Surrogate-model predictions for materials that may not exist.

Compound & Symmetry & System & Functional & E$_m$ [eV] \\
\hline
TlC$_5$ & P2$_1$/m & Tl diffusion via vacancies, ion charge: 3, path: the easiest & ML-HSE06 on a learned potential's paths & 0.61 \\
BaY$_{12}$Tl$_3$Te$_{10}$ & P2/c & diffusion of interstitial Ba, path: the easiest & ML-r2SCAN+rVV10 on a learned potential's paths & 0.74 \\
Cu2HgPoSe4 & I-42m & Cu migration by the interstitial mechanism, charge: 1, path: the easiest & ML-HSE06 on a learned potential's paths & 0.18 \\
pentavanadium trisilicide & I4/mcm & vanadium diffusion via vacancies, path: the easiest & ML-r2SCAN on a learned potential's paths & 0.87 \\
HfW4C5 & R-3m & C migration by the vacancy mechanism, path: the easiest & ML-r2SCAN on a learned potential's paths & 3.51 \\
α-magnesium orthogermanate & - & Mg diffusion via vacancies, ion charge: 2, path: the easiest & ML-r2SCAN on a learned potential's paths & 0.79 \\
cobalt titanium trioxide & R-3 & diffusion of interstitial Co, ion charge: 2, path: the easiest & ML-r2SCAN on a learned potential's paths & 1.73 \\
ZnPr$_2$O$_4$ & Fd-3m & O diffusion via vacancies, ion charge: -2, path: the easiest & ML-r2SCAN on a learned potential's paths & 0.72 \\
Sr$_3$LaV$_2$O$_8$ & Amm2 & La diffusion via vacancies, ion charge: 2, path: the easiest & ML-r2SCAN+U on a learned potential's paths & 3.06 \\
Sn$_2$B$_2$O$_5$ & P1 & Sn diffusion via vacancies, ion charge: 3, path: the easiest & ML-HSE06 on a learned potential's paths & 1.08 \\
BiGaO$_4$ & I4$_1$md & O diffusion via vacancies, path: the easiest & ML-r2SCAN on a learned potential's paths & 0.90 \\
MgSb2F12 & P-1 & Mg migration by the vacancy mechanism, charge: 2, path: the easiest & ML-r2SCAN+rVV10 on a learned potential's paths & 1.90 \\
KGaSe$_2$ & P-4m2 & K diffusion via vacancies, ion charge: 1, path: the easiest & ML-HSE06 on a learned potential's paths & 0.41 \\
Cu$_2$SrO$_3$ & Pmmn & Sr diffusion via vacancies, ion charge: 2, path: the easiest & ML-HSE06 on a learned potential's paths & 2.01 \\
dicobalt silicate & Pnma & Co diffusion via vacancies, ion charge: 2, path: the easiest & ML-HSE06 on a learned potential's paths & 0.70 \\
B7S8N & R-3m & S migration by the interstitial mechanism, path: the easiest & ML-r2SCAN on a learned potential's paths & 0.59 \\